Estimates for ideal, clean interfaces

Crystal & Method & Work per unit area to separate the interface into two free surfaces [J m-2] \\
\hline
cubic GaSb(110)/monoclinic ZrS3(001) & estimated r2SCAN+rVV10 & 0.33 \\